# A fitted model's guesses for known or invented materials (not calculations)

Ti2VZn3 (No. 71) | ML-r²SCAN | interband ε2 (0.75 eV): 36.5
NaHCl2 (No. 166) | ML-r²SCAN | universal anisotropy index: 1.44
ScAlCu7AgAu (No. 35) | ML-r²SCAN | states at Fermi level: 0.360 per eV per atom
Ba2BiAlTe5 (No. 36) | ML-r2SCAN+rVV10 and r2SCAN | largest longitudinal e: 0.25 C/m²
Ti3Si7O20 (No. 65) | ML-r2SCAN, of the electrons alone, at long wavelengths | refractive index: 1.88
Sc9Pd2Rh3Au4 (Amm2) | ML-r²SCAN | colour CIELAB (L*): 72.9
Fe5CoAl6 (No. 65) | ML-r²SCAN | daylight through a 10 nm film: 25.8 %
RbScW2O8 (C2/m) | ML-r²SCAN | vibrational free energy (50 K): 67.5 meV/atom
Sc2RePt (No. 225) | ML-r²SCAN | magnetic moment: 0.001 μB/atom
Zr2RuY (No. 72) | ML-r²SCAN | width of hyperbolic range: 0.000 eV
Ti2Ni2SnSb (No. 122) | ML-r²SCAN | permittivity at 633 nm (ε1): 17.4
MgCoS2 (I-42d), neutral S vacancy | ML-r2SCAN+rVV10 | change of the net moment by a vacancy: 0.004 μB